- amorphous Na48B34Co18 oxide: ML-r2SCAN+rVV10 (remark: a learned potential made the glass) density 2.88 g/cm³
- amorphous Si0.7Ta0.3O2.15 on Si: ML-r2SCAN with hybrid band edges (remark: a learned potential made the glass; this method failed a lab check) electron barrier 1.54 eV